Estimated by a model fitted to DFT

film of lanthanum oxychloride (001) (P4/nmm) on barium hydride (001) (Pnma) | ML-predicted r2SCAN+rVV10 | W<sub>sep</sub> 0.26 J/m²
P-3m1 Pd3P2S8(0001) on P63/mmc InGaO3(0001) | ML-predicted r2SCAN+rVV10 | W<sub>sep</sub> 0.5 J/m²
film of TmTl(110) (Pm-3m) on hafnium dodecaboride (110) (Fm-3m) | ML-predicted r2SCAN+rVV10 | W<sub>sep</sub> 3.41 J/m²
Cmcm VB(010) on P41212 Ti5Si4(101) | ML-predicted r2SCAN+rVV10 | W<sub>sep</sub> 4.82 J/m²
film of SrSn<sub>2</sub>As<sub>2</sub>(0001) (R-3m) on copper indium telluride (110) (I-42d) | ML-predicted r2SCAN+rVV10 (remark: this method failed a lab check: work of separation) | W<sub>sep</sub> 0.33 J/m²
film of calcium cyanamide (01-12) (R-3m) on Sr<sub>2</sub>PdO<sub>3</sub>(001) (Immm) | ML-predicted r2SCAN+rVV10 | W<sub>sep</sub> 0.8 J/m²
Fm-3m Co(100) on Fm-3m La(100) | ML-predicted r2SCAN+rVV10 | W<sub>sep</sub> 3.43 J/m²
film of magnesium silicide (110) (Fm-3m) on yttrium tantalate (001) (P2/c) | ML-predicted r2SCAN+rVV10 | W<sub>sep</sub> 1.1 J/m²
film of strontium selenide (100) (Fm-3m) on gallium oxide (10-11) (R-3c) | ML-predicted r2SCAN+rVV10 | W<sub>sep</sub> 1.43 J/m²
film of Si<sub>3</sub>Ge(112) (P-4m2) [diamond structure (110)] on zinc hexafluorostannate (01-12) (R-3) | ML-predicted r2SCAN+rVV10 | W<sub>sep</sub> 0.93 J/m²
film of strontium yttrium oxide (001) (Pnma) on K<sub>2</sub>PtS<sub>2</sub>(001) (Immm) | ML-predicted r2SCAN+rVV10 | W<sub>sep</sub> 0.46 J/m²
I4/mmm MoSi2(001) on I41/amd Mg2NF(001) | ML-predicted r2SCAN+rVV10 (remark: this method failed a lab check: work of separation) | W<sub>sep</sub> 1.28 J/m²
film of yttrium tetraboride (100) (P4/mbm) on nickel nitride (11-21) (P6<sub>3</sub>22) | ML-predicted r2SCAN+rVV10 | W<sub>sep</sub> 2.94 J/m²
I4/mcm Ir3Si(001) on Pm-3m Cu3Au(100) | ML-predicted r2SCAN+rVV10 | W<sub>sep</sub> 4.95 J/m²
I4/m Ta4N5(001) on R-3c AlF3(01-12) | ML-predicted r2SCAN+rVV10 (remark: this method failed a lab check: work of separation) | W<sub>sep</sub> 1.04 J/m²
film of silver tetrafluoroaurate (101) (I4/mcm) on selenium(10-10) (P3<sub>1</sub>21) | ML-predicted r2SCAN+rVV10 | W<sub>sep</sub> 0.27 J/m²
P63/mmc Mg(10-10) on Im-3m Li(100) | ML-predicted r2SCAN+rVV10 | W<sub>sep</sub> 1.11 J/m²
film of PtCoO<sub>2</sub>(0001) (R-3m) on tetrairon nitride (110) (Pm-3m) | ML-predicted r2SCAN+rVV10 | W<sub>sep</sub> 5.84 J/m²
P63/mmc Ti(0001) on P63/mcm Y5Ge3(0001) | ML-predicted r2SCAN+rVV10 | W<sub>sep</sub> 2.89 J/m²
film of TiAlN<sub>2</sub>(001) (P4/mmm) [rock salt (100)] on MgAl<sub>2</sub>C<sub>2</sub>(0001) (P-3m1) | ML-predicted r2SCAN+rVV10 (remark: this method failed a lab check: work of separation) | W<sub>sep</sub> 1.81 J/m²
film of barium hexafluorogermanate (01-12) (R-3m) on germanium telluride (11-20) (R3m) | ML-predicted r2SCAN+rVV10 | W<sub>sep</sub> 0.26 J/m²
film of aluminum(100) (Fm-3m) on ThRh<sub>3</sub>(111) (Pm-3m) | ML-predicted r2SCAN+rVV10 | W<sub>sep</sub> 3.77 J/m²
film of tantalum diboride (10-11) (P6/mmm) on MgCu<sub>2</sub>(111) (Fd-3m) | ML-predicted r2SCAN+rVV10 | W<sub>sep</sub> 3.05 J/m²
film of magnesium(0001) (P6<sub>3</sub>/mmc) on Ba<sub>4</sub>Ta<sub>2</sub>O<sub>9</sub>(0001) (P6<sub>3</sub>/m) | ML-predicted r2SCAN+rVV10 (remark: this method failed a lab check: work of separation) | W<sub>sep</sub> 0.27 J/m²